Learned estimates of DFT results for materials that may not exist (not simulated directly):

Calculations on P63/mmc Tl(0001) on I-43m Li3NbO4(100) with ML-r2SCAN+rVV10 with HSE06 band edges (remark: this method failed a lab check) yield an EF − Ev at the interface of 4.3 eV.
With ML-r2SCAN+rVV10 with HSE06 band edges, we obtain for a BaNbO3 (111) contact on Mo (111) (Fd-3m) (remark: this method failed a lab check) an EF − Ev at the interface of 1.0 eV.